Estimated by a model fitted to DFT

Calculations on antimony diffusing interstitially in YOF in R-3m, rhombohedral (rhombohedral, 5+ charge state) with ML-DFT-HSE06 yield a migration barrier of 2.85 eV. Calculations on O migration by the interstitial mechanism in SiC in F-43m (3C, charge +2) with ML-DFT-HSE06 yield a migration barrier of 3.77 eV. With ML-estimated DFT-r2SCAN, we obtain for germanium diffusing interstitially in Cu2O in Pn-3m, cubic (cuprite, 4+ charge state) a migration barrier of 1.02 eV. Calculations on the indium–vacancy pair moving on the titanium sublattice in TiC in Fm-3m, cubic (rock-salt) with ML-estimated DFT-r2SCAN yield a migration barrier of 5.15 eV. Calculations on the zinc–vacancy pair moving on the yttrium sublattice in Y2O3 in Ia-3, cubic (bixbyite, 3- charge state) with surrogate DFT-HSE06 yield a migration barrier of 2.51 eV. With ML-DFT-HSE06, we obtain for antimony diffusing interstitially in BeO in P63mc, hexagonal (wurtzite, 1+ charge state) a migration barrier of 1.64 eV. Calculations on lanthanum diffusing interstitially in BN in F-43m, cubic (zinc-blende, 3+ charge state) with estimated DFT-r2SCAN yield a migration barrier of 3.48 eV. With ML-predicted DFT-r2SCAN, we obtain for the strontium–vacancy pair moving on the scandium sublattice in Sc2O3 in Ia-3, cubic (bixbyite, 4- charge state) a migration barrier of 2.65 eV. Calculations on Si migration by the vacancy mechanism in GaP in F-43m (zinc-blende, on P's site, paired with a vacancy of P, charge 0) with ML-predicted DFT-HSE06 yield a migration barrier of 2.88 eV. With estimated DFT-HSE06, we obtain for In migration by the interstitial mechanism in Y3Al5O12 in Ia-3d (garnet, charge +3) a migration barrier of 1.01 eV. With ML-estimated DFT-r2SCAN, we obtain for platinum diffusing interstitially in ZnO (2+ charge state) a migration barrier of 1.24 eV. Calculations on nickel diffusing interstitially in ZrSiO4 in I41/amd, tetragonal (zircon-type, 3+ charge state) with surrogate DFT-HSE06 yield a migration barrier of 0.59 eV. Calculations on chromium diffusing interstitially in SnO in P4/nmm, tetragonal (tetragonal, neutral charge state) with surrogate DFT-r2SCAN yield a migration barrier of 0.92 eV. With ML-estimated DFT-r2SCAN, we obtain for nitrogen diffusing interstitially in LiTaO3 in R3c, rhombohedral (rhombohedral, 1- charge state) a migration barrier of 0.92 eV. Calculations on cadmium diffusing interstitially in LaAlO3 in R-3c, rhombohedral (rhombohedral, 2+ charge state) with estimated DFT-r2SCAN yield a migration barrier of 1.13 eV. Calculations on N migration by the vacancy mechanism in Mo in Im-3m (bcc, on Mo's site, paired with a vacancy of Mo) with estimated DFT-r2SCAN yield a migration barrier of 1.48 eV.